Estimates for ideal, clean interfaces

Within ML-r²SCAN+rVV10, Pm-3m RbGeI3(100) on I-4 Cu2ZnSnSe4(001) is found to have an interfacial work of separation of 0.4 J m-2.

Pm-3m BaMoO3(100) on Fd-3m TiW(100) [bcc (100)] was studied in ML-r²SCAN+rVV10, where its interfacial work of separation equals 3.57 J m-2.

Within ML-r²SCAN+rVV10, Pnma BiF3(101) on Cmm2 V2MoO8(010) is found to have an interfacial work of separation of 0.54 J m-2.

InGaSb2(100) [zincblende (110)] covered by ZrGe2(001) was studied in ML-r²SCAN+rVV10 (remark: this method failed a lab check: work of separation), where its interfacial work of separation equals 0.93 J m-2.

Within ML-r²SCAN+rVV10, LuIr2(110) covered by TiSi2(021) (Cmcm) is found to have an interfacial work of separation of 4.55 J m-2.

Within ML-r²SCAN+rVV10, W5Si3(101) covered by TiH2(101) is found to have an interfacial work of separation of 2.99 J m-2.

the Co(0001)/B-terminated TaB2(0001) (aluminium diboride structure) interface was studied in ML-r²SCAN+rVV10 (remark: this method has passed no lab check, and failed one on pairs that react), where its interfacial work of separation equals 4.39 J m-2.

AgLaOS(001) covered by Pt(100) was studied in ML-r²SCAN+rVV10 (remark: this method failed a lab check: work of separation), where its interfacial work of separation equals 2.3 J m-2.

Fm-3m ScB12(111) on Cmcm CaAg(010) was studied in ML-r²SCAN+rVV10, where its interfacial work of separation equals 2.96 J m-2.

Within ML-r²SCAN+rVV10, Fm-3m Pd(100) on Pm-3m MgAu(100) is found to have an interfacial work of separation of 3.61 J m-2.

the CuPd(110)/Mo-terminated Mo2B(001) (CuAl2 structure) interface was studied in ML-r²SCAN+rVV10 (remark: this method has passed no lab check, and failed one on pairs that react), where its interfacial work of separation equals 4.42 J m-2.

Within ML-r²SCAN+rVV10, Immm V3B4(001) on Pa-3 PtAs2(100) (remark: this method failed a lab check: work of separation) is found to have an interfacial work of separation of 3.28 J m-2.

Pm-3n Nb3Au(100) on Pm-3m VRh3(100) was studied in ML-r²SCAN+rVV10, where its interfacial work of separation equals 5.21 J m-2.

As2Te3(001) covered by CuSbS2(001) was studied in ML-r²SCAN+rVV10, where its interfacial work of separation equals 0.35 J m-2.

Within ML-r²SCAN+rVV10, SrHg(110) covered by MgPd(111) is found to have an interfacial work of separation of 2.11 J m-2.

Within ML-r²SCAN+rVV10, Ag(001) on B-ended Ta2B(001) (CuAl2 structure) (remark: this method has passed no lab check, and failed one on pairs that react) is found to have an interfacial work of separation of 2.72 J m-2.

CsF(100) covered by SiC(110) (F-43m) was studied in ML-r²SCAN+rVV10, where its interfacial work of separation equals 0.86 J m-2.

Within ML-r²SCAN+rVV10, CuAu(110) covered by RuB2(110) is found to have an interfacial work of separation of 3.03 J m-2.

Within ML-r²SCAN+rVV10, CaH2(100) covered by BeSe(110) is found to have an interfacial work of separation of 1.03 J m-2.

Within ML-r²SCAN+rVV10, YCu5(0001) covered by Tl(0001) is found to have an interfacial work of separation of 1.79 J m-2.

Within ML-r²SCAN+rVV10, P6/mmm LaZn5(10-10) on P6/mmm LaGa2(0001) is found to have an interfacial work of separation of 2.35 J m-2.

Within ML-r²SCAN+rVV10, BaI2(001) covered by CuTe(001) (remark: this method failed a lab check: work of separation) is found to have an interfacial work of separation of 0.21 J m-2.

Within ML-r²SCAN+rVV10, RbO(011) covered by Ta(110) (remark: this method failed a lab check: work of separation) is found to have an interfacial work of separation of 0.44 J m-2.

Within ML-r²SCAN+rVV10, ScPtSb(110) covered by CuInS2(110) is found to have an interfacial work of separation of 1.29 J m-2.